crystal & space group & system & functional & energy to exchange two nearby atoms [eV] \\
\hline
ordered Mg0.5Zn0.5S & Cm, monoclinic & single Mg ↔ Zn site swap, charge: 0 & ML-r2SCAN+rVV10 & -0.1 \\
InO4Ta & Pnc2, orthorhombic & single In ↔ Ta site swap, charge: 0 & ML-r2SCAN & 1.0 \\
Ca6Pd5Ge & Cmmm & Pd and Ge on each other's sites, charge: 0 & ML-r2SCAN & 0.0 \\
Nb3Pt & Pm-3n & Pt and Nb on each other's sites, charge: 0 & ML-r2SCAN & 0.7 \\
Ca2InS & P63/mmc, hexagonal & single In ↔ Ca site swap, charge: 0 & ML-r2SCAN & 2.4 \\
Ag2Au2S3Se & C2, monoclinic & single Ag ↔ Au site swap, charge: 0 & ML-r2SCAN & 0.2 \\
TiAl3-type Ga3Nb & - & single Ga ↔ Nb site swap, charge: 0 & ML-r2SCAN & 3.6 \\
CuNb7 & Fm-3m, cubic & single Cu ↔ Nb site swap, charge: 0 & ML-r2SCAN & 0.1 \\
Fe4GeTi3 & Pmmm, orthorhombic & single Ge ↔ Ti site swap, charge: 0 & ML-r2SCAN & 0.5 \\
Al4As4HgS & R3m, rhombohedral & single Al ↔ Hg site swap, charge: 0 & ML-r2SCAN & 0.4 \\
GeTa4 & P2, monoclinic & single Ta ↔ Ge site swap, charge: 0 & ML-r2SCAN & 1.1 \\
ordered Mn2In0.5Al0.5 & P-1, triclinic & single Al ↔ In site swap, charge: 0 & ML-r2SCAN & 0.0 \\
MnAl4Cd2Ge2S11 & P1 & Al and Ge on each other's sites, charge: 0 & ML-r2SCAN+rVV10 & 0.8 \\
Mg2Ga2PN5 & Cm & N and Mg on each other's sites, charge: 0 & ML-r2SCAN+rVV10 & 7.9 \\
NbSn2 & Fm-3m, cubic & single Nb ↔ Sn site swap, charge: 0 & ML-r2SCAN & 2.5 \\
Sc3AlTe & Pm-3m & Al and Sc on each other's sites, charge: 0 & ML-r2SCAN & 2.2 \\
BiN3Sr & P21/c, monoclinic & single Bi ↔ Sr site swap, charge: 0 & ML-r2SCAN & 2.2 \\
CuLaOS & P4/nmm, tetragonal & single Cu ↔ La site swap, charge: 0 & ML-r2SCAN & 6.7 \\
Y2W4O15 & P21/c & W and Y on each other's sites, charge: 0 & ML-r2SCAN & 5.0 \\
Al5FeTi & P4/mmm, tetragonal & single Fe ↔ Ti site swap, charge: 0 & ML-r2SCAN & 1.5 \\
Ac2O5Re & I4/m, tetragonal & single Ac ↔ Re site swap, charge: 0 & ML-r2SCAN+rVV10 & 6.4 \\
Ge2Mo & P6222, hexagonal & single Ge ↔ Mo site swap, charge: 0 & ML-r2SCAN & 3.7 \\
NiSiTa & Pnma, orthorhombic & single Ta ↔ Ni site swap, charge: 0 & ML-r2SCAN & 2.3 \\
TiAuAl2 & P4/mmm & Al and Au on each other's sites, charge: 0 & ML-r2SCAN & 0.5 \\
SiPdGe & P-62m & Si and Pd on each other's sites, charge: 0 & ML-r2SCAN & 0.9 \\
SrTiN2 & P2/c & Sr and Ti on each other's sites, charge: 0 & ML-r2SCAN & 3.7 \\
Ir3InC & Pm-3m & Ir and In on each other's sites, charge: 0 & ML-r2SCAN & 3.2 \\
ErLa7Mo3O21 & R3m, rhombohedral & single Er ↔ La site swap, charge: 0 & ML-r2SCAN & 0.1 \\
Al8Sr3Y3 & Immm, orthorhombic & single Sr ↔ Al site swap, charge: 0 & ML-r2SCAN & 2.2 \\
LaPdGeP & P4/nmm & La and Pd on each other's sites, charge: 0 & ML-r2SCAN & 4.0 \\
La6Cu2C & P21/c & Cu and La on each other's sites, charge: 0 & ML-r2SCAN & 2.3 \\
C23H29O4P & P1 & H and C on each other's sites, charge: 0 & ML-r2SCAN & 0.4 \\